These calculated values have been blurred a little, so none is exact

Crystal, Symmetry, Case, Functional, Result
HfSiO4, I41/amd, Si_Hf substitution, approximate HSE06, (-1/-2) level measured from the valence band maximum 5.34 eV
h-BN, -, empty N lattice site adjacent to a vacancy left by a missing B atom, approximate HSE06, (0/-1) level measured from the valence band maximum 2.5 eV